| compound | functional | Ec − EF at the interface [eV] |
|---|---|---|
| nickel monoaluminide (110)/delafossite-structured copper aluminum oxide (01−12) interface | ML-r2SCAN+rVV10 with HSE06 band edges | 1.75 |
| tantalum(110)/scheelite-structured YLF(112) interface | ML-r2SCAN+rVV10 with HSE06 band edges | 3.61 |
| Rh(111) on In2O3(01−12) (corundum structure) | ML-r2SCAN+rVV10 with HSE06 band edges | 0.12 |
| CuZn(110)/Sr-terminated orthorhombic perovskite-structured strontium stannate (010) interface | ML-r2SCAN+rVV10 with HSE06 band edges | 0.63 |
| niobium(110)/Ca-terminated orthorhombic perovskite-structured calcium zirconate (010) interface | ML-r2SCAN+rVV10 with HSE06 band edges | 1.01 |
| rhodium(001)/spinel-structured magnesium gallate (001) interface | ML-r2SCAN+rVV10 with HSE06 band edges | 1.86 |
| Rh(111) on Ta3N5(110) (pseudobrookite structure) | ML-r2SCAN+rVV10 with HSE06 band edges | 0.74 |
| platinum(111)/zabuyelite-structured lithium carbonate (001) interface | ML-r2SCAN+rVV10 with HSE06 band edges | 5.04 |
| Fe(110) on SrHfO3(001) (orthorhombic perovskite structure) | ML-r2SCAN+rVV10 with HSE06 band edges | 1.64 |
| Os(0001) on Nb2O5(100) (B-type pentoxide structure) | ML-r2SCAN+rVV10 with HSE06 band edges | 0.87 |
| palladium(111)/orthorhombic perovskite-structured lanthanum gallate (100) interface | ML-r2SCAN+rVV10 with HSE06 band edges | 2.61 |
| rhenium(0001)/fluorite-structured thorium dioxide (111) interface | ML-r2SCAN+rVV10 with HSE06 band edges | 2.26 |
| iridium(111)/paratellurite-structured tellurium dioxide (100) interface | ML-r2SCAN+rVV10 with HSE06 band edges | 2.24 |
| silver(001)/gallium oxide (010) (β-gallia type) interface | ML-r2SCAN+rVV10 with HSE06 band edges | 1.41 |
| palladium(001)/BaO-terminated cubic perovskite-structured barium zirconate (001) interface | ML-r2SCAN+rVV10 with HSE06 band edges | 2.26 |
| calcium(111)/orthorhombic perovskite-structured calcium zirconate (001) interface | ML-r2SCAN+rVV10 with HSE06 band edges | 0.72 |